Machine-learning estimates, not calculations

An In-for-Al substitution next to a K interstitial (In(Al)–K(i)) in alpha-Al2O3 was studied in surrogate HSE06 hybrid DFT (remark: shallow levels aren't counted), where its transition level (1+/1-) above Ev equals 6.97 eV.
Within ML-HSE06 hybrid DFT, Zn on Si's site next to Zn on Si's site in 4H-SiC (space group P63mc) (remark: shallow levels aren't counted) is found to have a transition level (3-/4-) above Ev of 2.4 eV.
Cd on Hf's site next to S on O's site in monoclinic HfO2 (space group P21/c) was studied in estimated HSE06 hybrid DFT (remark: shallow levels aren't counted), where its transition level (0/2-) above Ev equals 2.59 eV.